Estimated by a model fitted to DFT

* PtO2(010)/La2GeI2(0001): ML-estimated r2SCAN+rVV10 ideal work of separation 0.29 J/m^2